Machine-learning estimates, not calculations

Calculations on diffusion of interstitial C in polar orthorhombic hafnium oxide (q = 0) with estimated r2SCAN yield a migration barrier of 1.33 eV. Calculations on Ge on Si's site next to Sc on C's site in 4H-SiC (P63mc) with ML-HSE06 (remark: shallow levels aren't counted) yield an E(0/-) - E_VBM of 1.75 eV.